Surrogate-model predictions

Compound & Theory & Remark & Work of separation [J m⁻²] \\
\hline
Pm-3m AuZn(100) on F-43m SiC(100) & surrogate r2SCAN+rVV10 & this method failed a lab check: work of separation & 4.2 \\